YZrAl (P63/mmc) by ML-r²SCAN => bulk modulus 76 GPa